Estimated by a model fitted to DFT

We ran surrogate r2SCAN+rVV10 on P63mc CdBr2(0001) [4H polytype] on P-3m1 Hf2N2S(0001) and found that its interfacial work of separation is 0.24 J/m2.
We ran surrogate r2SCAN+rVV10 on a BaSnO3 (110) (Pm-3m)/Xe (100) (Fm-3m) stack and found that its interfacial work of separation is 0.17 J/m2.
When Imma BaAg2(011) on C2/m As2Te3(001) is calculated with surrogate r2SCAN+rVV10 (remark: this method failed a lab check: work of separation), the interfacial work of separation is 1.13 J/m2.
We ran surrogate r2SCAN+rVV10 on P63/mmc Ru2B3(10-10) on Fm-3m LaS(100) and found that its interfacial work of separation is 2.32 J/m2.
We ran surrogate r2SCAN+rVV10 on RuAl(110) on PtSi(011) (MnP structure) (remark: this method has passed no lab check, and failed one on pairs that react) and found that its interfacial work of separation is 3.14 J/m2.
When a RbIO3 (11-20) (R3m)/KErTe2 (10-14) (R-3m) stack is calculated with surrogate r2SCAN+rVV10, the interfacial work of separation is 0.56 J/m2.
We ran surrogate r2SCAN+rVV10 on the interface between Y (0001) and YSi (111) (CrB structure) (remark: this method has passed no lab check, and failed one on pairs that react) and found that its interfacial work of separation is 2.09 J/m2.
We ran surrogate r2SCAN+rVV10 on I-42d AgGaS2(101) on F-43m CuI(100) and found that its interfacial work of separation is 0.45 J/m2.
We ran surrogate r2SCAN+rVV10 on a Li (110) (Im-3m)/CoSn (0001) (P6/mmm) stack and found that its interfacial work of separation is 2.02 J/m2.
When a Tm (10-10) (P6_3/mmc)/Ni2B (110) (I4/mcm) stack is calculated with surrogate r2SCAN+rVV10, the interfacial work of separation is 4.3 J/m2.
We ran surrogate r2SCAN+rVV10 on a Ta4AlC3 (0001) (P6_3/mmc)/Ag (111) (Fm-3m) stack and found that its interfacial work of separation is 3.18 J/m2.
We ran surrogate r2SCAN+rVV10 on a HfB12 (110) (Fm-3m)/Bi2Ru2O7 (110) (Fd-3m) stack and found that its interfacial work of separation is 3.41 J/m2.
When a Cr2AlC (0001) (P6_3/mmc)/Ni3C (01-12) (R-3c) stack is calculated with surrogate r2SCAN+rVV10, the interfacial work of separation is 4.94 J/m2.
We ran surrogate r2SCAN+rVV10 on an Ir (111) (Fm-3m)/CdSnAs2 (110) (I-42d) stack (remark: this method failed a lab check: work of separation) and found that its interfacial work of separation is 2.68 J/m2.
When P63/mmc Ti2AlC(0001) on Fm-3m Ir2P(110) is calculated with surrogate r2SCAN+rVV10, the interfacial work of separation is 5.5 J/m2.
When a HoRh (110) (Pm-3m)/Ni3C (11-23) (R-3c) stack is calculated with surrogate r2SCAN+rVV10, the interfacial work of separation is 3.7 J/m2.
We ran surrogate r2SCAN+rVV10 on a NdTe (100) (Fm-3m)/Nb2B3 (111) (Cmcm) stack and found that its interfacial work of separation is 1.92 J/m2.
When a Nb5B6 (010) (Cmmm)/Pd3Sn (100) (Pm-3m) stack is calculated with surrogate r2SCAN+rVV10, the interfacial work of separation is 4.47 J/m2.
We ran surrogate r2SCAN+rVV10 on an ErMg (110) (Pm-3m)/LaAlO3 (10-14) (R-3c) stack (remark: this method failed a lab check: work of separation) and found that its interfacial work of separation is 2.45 J/m2.
We ran surrogate r2SCAN+rVV10 on a Mo5Ge3 (110) (I4/mcm)/Cu2SnTe3 (010) (Imm2) stack and found that its interfacial work of separation is 2.05 J/m2.
We ran surrogate r2SCAN+rVV10 on the interface between Pt (001) and WSi2 (101) (molybdenum disilicide structure) (remark: this method has passed no lab check, and failed one on pairs that react) and found that its interfacial work of separation is 4.76 J/m2.
When a Mo3Ga (100) (Pm-3n)/Ru4Si3 (001) (Pnma) stack is calculated with surrogate r2SCAN+rVV10, the interfacial work of separation is 4.64 J/m2.
When P63/mmc Ru(0001) on I4/mcm Hf2Ge(112) is calculated with surrogate r2SCAN+rVV10, the interfacial work of separation is 4.43 J/m2.
We ran surrogate r2SCAN+rVV10 on an IrSi (010) (Pnma)/Cu3Sn (001) (Pmmn) stack and found that its interfacial work of separation is 2.41 J/m2.